KNbO3/SrHf0.25Sn0.75O3 on SrTiO3(001)
functional: an ML model of a dielectric-dependent hybrid + spin-orbit coupling
remark: this method failed a lab check
ΔE_v (KNbO3 relative to SrHf0.25Sn0.75O3): 0.6 eV

Ba0.5Pb0.5Sn0.5Ti0.5O3/SrSn0.75Hf0.25O3 heterojunction grown on LaScO3(001)
functional: an ML model of a dielectric-dependent hybrid + spin-orbit coupling
remark: this method failed a lab check
ΔE_v (Ba0.5Pb0.5Sn0.5Ti0.5O3 relative to SrHf0.25Sn0.75O3): 0.9 eV